ZnGa2GeP4 (I-42m, no. 121), P vacancy by ML-r2SCAN with HSE06 band edges (remark: further charges may be stable) → ε(+/0) − Ev 0.78 eV
CoGa2Se4 (I-4), (001) surface, from the bulk band edges by ML-r²SCAN → valence band maximum below the vacuum level 5.86 eV
ScRh2Ga (Fm-3m, no. 225) by ML-r²SCAN → predicted VBM–CBM gap 0.00 eV
C14H11I3N4O2 (P-1, no. 2) by ML-HSE06 → predicted VBM–CBM gap 2.67 eV